Output of a DFT surrogate (not first-principles results).

Crystal  Theory  Remark  Work of separation [J/m²]
film of C(0001) (P63/mmc) on LaGa2(10-12) (P6/mmm), lattice match 4  ML-r2SCAN+rVV10  this method failed a lab check  0.90
film of BaCu2O2(112) (I41/amd) on ZnSe(111)A (F-43m)  ML-r2SCAN+rVV10  this method failed a lab check  1.21
film of TbMg(100) (Pm-3m) on CaIr2P2(0001) (P3221)  ML-r2SCAN+rVV10  this method failed a lab check  3.17
film of Na2S(110) (Fm-3m) on SiO2(10-10) (P3221), lattice match 2  ML-r2SCAN+rVV10  this method failed a lab check  1.75
film of TiSi2(010) (Cmcm) on SeO2(100) (P42/mbc)  ML-r2SCAN+rVV10  this method failed a lab check  3.26
Pnma BaCl2(100) on P21/c HfO2(10-1), fit 2  ML-r2SCAN+rVV10  this method failed a lab check  0.91
Fm-3m NaF(100) on Pnma TiSi(001)  ML-r2SCAN+rVV10  this method failed a lab check  0.62
P-3m1 Ge2As2Te5(0001) on F-43m CdS(111)A, fit 2  ML-r2SCAN+rVV10  this method failed a lab check  0.39
film of KF(100) (Fm-3m) on CaMg2As2(0001) (P-3m1)  ML-r2SCAN+rVV10  this method failed a lab check  0.57
P63/mmc NiAs(10-10) on Pmn21 Cu2MgSiSe4(110)  ML-r2SCAN+rVV10  this method failed a lab check  0.52
film of Ar(111) (Fm-3m) on SnO2(100) (P42/mnm)  ML-r2SCAN+rVV10  this method failed a lab check  0.14
film of SiO2(100) (P41212) on SiO2(10-10) (P3221)  ML-r2SCAN+rVV10  this method failed a lab check  4.19
film of ZnO(10-10) (P63mc) on C(100) (Fd-3m)  ML-r2SCAN+rVV10  this method failed a lab check  2.88
film of Fe(100) (Im-3m) on CuInS2(101) (I-42d), lattice match 2  ML-r2SCAN+rVV10  this method failed a lab check  2.06
film of CaCd2As2(0001) (P-3m1) on PdTe(0001) (P63/mmc)  ML-r2SCAN+rVV10  this method failed a lab check  1.17
film of Sc3InN(100) (Pm-3m) on Si(111) (Fd-3m), lattice match 3  ML-r2SCAN+rVV10  this method failed a lab check  2.70
C2/c ZnSiO3(100) on I-42d CdSnP2(100)  ML-r2SCAN+rVV10  this method failed a lab check  1.08
film of NaCl(100) (Fm-3m) on RuSi(100) (P213)  ML-r2SCAN+rVV10  this method failed a lab check  0.59
film of ZnWO4(110) (P2/c) on In4Sn3O12(100) (P-1)  ML-r2SCAN+rVV10  this method failed a lab check  1.28
Pm-3m Ni3Si(110) on P-31m CdAs2O6(10-10)  ML-r2SCAN+rVV10  this method failed a lab check  2.51
film of HgIn(11-20) (R-3m) on CuAlSe2(101) (I-42d)  ML-r2SCAN+rVV10  this method failed a lab check  0.68
film of TiSi2(021) (Cmcm) on PrOBr(001) (P4/nmm)  ML-r2SCAN+rVV10  this method failed a lab check  0.21
film of In(001) (I4/mmm) on HfZrO4(001) (P21) [ferroelectric hafnia (100)]  ML-r2SCAN+rVV10  this method failed a lab check  0.49
film of RbDyS2(10-14) (R-3m) on ZrO2(100) (P42/nmc)  ML-r2SCAN+rVV10  this method failed a lab check  1.09